These calculated values have been blurred a little, so none is exact

approximate HSE06 gives Be on In's site next to a vacancy of P in cubic InP (space group F-43m) a pair binding energy (Be_In(-1) + v_P(+3) → Be_In–v_P(+2)) of 1.01 eV.
approximate r2SCAN gives Au_int, q = +1 in SiC (space group F-43m) (3C) a rate-limiting migration barrier (in all three dimensions) of 2.26 eV.
approximate HSE06 predicts that a nearest-neighbor pair of calcium in place of one gallium atom and substitutional beryllium on the gallium sublattice in wurtzite GaN (space group P63mc) (remark: the host may rearrange around Be_Ga–Ca_Ga(+1)) has an association energy for Be_Ga(0) + Ca_Ga(+1) → Be_Ga–Ca_Ga(+1) of 1 eV.
approximate HSE06 gives Ga at a Si site next to a Li atom at an interstitial site in Si-I a Fermi-level-dependent binding energy at the conduction band's bottom of 0.99 eV.
approximate HSE06 gives the Ag_Zn-N_O complex in wurtzite ZnO (space group P63mc) a position of the +2/0 level above the VBM of 1.04 eV.
approximate HSE06 predicts that the Nb_W-O_Se pair in bulk 2H-WSe2 has a binding energy when E_F lies at mid-gap of 0.16 eV.
approximate r2SCAN gives interstitial Co atoms carrying total charge +1 in zircon, ZrSiO4 (unpaired electrons: 2) (remark: By the program's test, r2SCAN's top is a crossing of two electronic states, and not a smooth saddle) a migration barrier (along [0 0 1]) of 0.72 eV.
approximate HSE06 gives a nearest-neighbor pair of Mg substituting for Al and Ge replacing an Al atom in α-Al2O3 (remark: some electrons of Ge_Al–Mg_Al(-3) may be the host's own) a pair binding energy at total charge -3 of -0.52 eV.